Properties predicted by machine learning (not first-principles results):

We ran ML-r2SCAN with HSE06 band edges on a RhPb2 contact to SiGe(110) (remark: this method failed a lab check) and found that its Φ_Bp is 0.22 eV.
We ran ML-r2SCAN on Ca2Co4Sn3Sb (P-4m2) and found that its minimum plasma frequency is 1.57 eV.
We ran ML-r2SCAN+rVV10 and r2SCAN on tetragonal Mg4OTe3 (P-4m2) and found that its binding energy E_pol of a hole polaron is 58 meV.
When orthorhombic AuGePt (Imm2) is calculated with ML-r2SCAN, the Debye temp. is 173 K.